compound	symmetry	functional	interband imaginary permittivity ε″ at 1.25 eV
Al4Ga3GeAu8	P-62m	ML-DFT (r2SCAN)	42
MgMnCu6Bi6	C2/m	ML-DFT (r2SCAN)	38
Pd4SnP12	Im-3	ML-r2SCAN+rVV10	20
Zr2Pt3Ca4	Cmce	ML-DFT (r2SCAN)	25
Sr2Al3Ge	Pmm2	ML-DFT (r2SCAN)	8
VSiAs	C222	ML-r2SCAN+rVV10	17
Ba2Pd3Tc	Fmmm	ML-DFT (r2SCAN)	17
SrIr2In2	I4/mmm	ML-DFT (r2SCAN)	23
Sc2Cu5Zn	Cmcm	ML-DFT (r2SCAN)	30
Ca3Mg7Ga4	C2/m	ML-DFT (r2SCAN)	32
Y3Sc2Si4	C2/m	ML-DFT (r2SCAN)	20
HfZr4Zn3	P4/mmm	ML-DFT (r2SCAN)	29
Sr2AgPt4Sb3	P-4m2	ML-r2SCAN+rVV10	15
Hf2ScCu2PdPt6	Cm	ML-DFT (r2SCAN)	27
Ba2Si2Ge2B	C2/m	ML-DFT (r2SCAN)	14
Ti3MnSi2	P6/mmm	ML-DFT (r2SCAN)	30